Approximate values from a learned model for possibly hypothetical materials (not calculations):

Calculations on monolayer GeS on Fe(110) with ML-r2SCAN+rVV10 with HSE06 band edges (remark: this method failed a lab check) yield an electron barrier of 1.09 eV. Calculations on amorphous Si74La26 oxide with ML-r2SCAN+rVV10 (remark: a learned potential made the glass) yield a Young's modulus of 67 GPa. Calculations on Ga<sub>2</sub>ScN<sub>3</sub> [#156] with ML-DFT (r2SCAN) yield an energy of formation of -1.07 eV/atom. With ML-hybrid DFT (HSE06), we obtain for the (010) surface of MgBaS<sub>2</sub> [#62] (from the bulk band edges) an ionization energy of 5.30 eV. With ML-DFT (r2SCAN), we obtain for Sn<sub>7</sub>Ag<sub>4</sub>Sr<sub>3</sub> [#12] a bulk modulus of 52 GPa. Calculations on Ge<sub>30</sub>Te<sub>43</sub>Se<sub>27</sub> glass with ML-DFT (r2SCAN) (remark: a learned potential made the glass) yield a static dielectric constant of 18.0. With ML-r2SCAN+rVV10, we obtain for R-3c InF3(01-12) on Fm-3m Na2Te(110) (remark: this method failed a lab check) a work of separation of 0.98 J/m². With ML-DFT (r2SCAN), we obtain for Li2Pd3O4 [Immm] (at 300 K) an isotopically pure lattice thermal conductivity of 23.8 W/(m K). Calculations on Ta<sub>4</sub>Nb<sub>2</sub>Zr [#194] with ML-DFT (r2SCAN) yield an energy of formation of 0.08 eV/atom. With ML-r2SCAN+U, we obtain for FeIn2Al2O6N [P63mc] a shear modulus of 89 GPa. With ML-HSE06 with spin–orbit coupling, we obtain for the Ga<sub>0.3125</sub>In<sub>0.6875</sub>As/In<sub>0.6875</sub>Al<sub>0.25</sub>Ga<sub>0.0625</sub>As<sub>0.5</sub>P<sub>0.5</sub> heterojunction, coherently strained to (001)-oriented InP (remark: this method failed a lab check) an electron barrier from the first layer into the second of 0.51 eV. With ML-HSE06 with spin–orbit coupling, we obtain for In0.625Al0.1875Ga0.1875Sb/In0.875Al0.0625Ga0.0625Sb on InP0.1875Sb0.8125(001) (remark: this method failed a lab check) a hole barrier from the first layer into the second of -0.08 eV. Calculations on an isolated Ti impurity in palladium (Pd) with ML-DFT (r2SCAN) yield a heat of solution from its element of -3.23 eV. Calculations on amorphous Fe87B7Ni6 with ML-DFT (r2SCAN) (remark: a learned potential made the glass; the modulus is about 15% above a fully relaxed glass's) yield a Young's modulus of 149 GPa. With ML-r2SCAN+rVV10 with HSE06 band edges, we obtain for R-3m NaInSe2(11-20) on Fm-3m SnTe(100) a valence offset (film less substrate) of -1.93 eV. With ML-DFT (r2SCAN), we obtain for the Sr impurity in Mo at T = 900 K a free energy of segregation to grain boundaries of -2.20 eV. With ML-PBEsol with spin–orbit coupling, we obtain for RhSe<sub>4</sub> [#124] a phonon-limited resistivity at 300 K of 75 μΩ cm. Calculations on Si<sub>0.64</sub>Al<sub>0.31</sub>Y<sub>0.05</sub>O<sub>0.987</sub>N<sub>0.555</sub> glass with ML-DFT (r2SCAN) (remark: a learned potential made the glass) yield a predicted gap with tail states of 3.54 eV. Calculations on sodium vanadium trioxide (NaVO<sub>3</sub>) [#62] with ML-PBE0 yield an electronic permittivity of 2.90. With ML-RPBE, we obtain for the (100) surface of Ti3AlN [Pm-3m] an adsorption energy of N by RPBE of -2.81 eV. Calculations on Na3MgP5 [P4/mnc] with ML-DFT (r2SCAN) yield an electronic permittivity of 6.36. Calculations on Na3Zr2Sc6CO11 [P6/mmm] with ML-DFT (r2SCAN) yield an energy of formation of -3.03 eV/atom. With ML-DFT (r2SCAN), we obtain for Na<sub>2</sub>Ca(SeO<sub>4</sub>)<sub>2</sub>·2H<sub>2</sub>O [#2] a bulk modulus of 41.6 GPa. Calculations on NiTa<sub>3</sub>H<sub>4</sub> [#161] with ML-DFT (PBEsol) yield an energy of formation of -0.17 eV/atom. With ML-HSEsol, we obtain for Zr<sub>2</sub>PbCoS<sub>6</sub> [#31] a static permittivity of 32.8. Calculations on a ZrCr<sub>2</sub> contact on InAs (110) with ML-DFT (r2SCAN) yield an interface energy of -0.03 J/m². Calculations on orthorhombic SrBi<sub>2</sub>Ta<sub>2</sub>O<sub>9</sub> (100) contacted by tetragonal CoPt (101) with ML-r2SCAN+rVV10 with HSE06 band edges (remark: this method failed a lab check) yield an electron barrier of 1.00 eV. Calculations on Si<sub>0.77</sub>Y<sub>0.23</sub>O<sub>1.126</sub>N<sub>0.506</sub> glass with ML-DFT (r2SCAN) (remark: a learned potential made the glass) yield a static dielectric constant of 8.6. With ML-DFT (r2SCAN), we obtain for BGa<sub>3</sub>P<sub>4</sub> [#8] (absolute temperature 300 K) an isotopically pure lattice thermal conductivity of 55 W/(m K). With ML-DFT (r2SCAN), we obtain for YLa<sub>2</sub>ScO<sub>6</sub> [#119] (absolute temperature 300 K) an isotopically pure lattice thermal conductivity of 3.5 W/(m K). With ML-DFT (r2SCAN), we obtain for SrBiO<sub>4</sub>Y [#62] a mean linear thermal expansion at 300 K of 8.6 ppm/K. Calculations on the Cr_Si–Si_Cr double antisite in A15 trichromium silicide (charge: 0) with ML-DFT (r2SCAN) yield an energy to exchange two nearby atoms of 2.80 eV.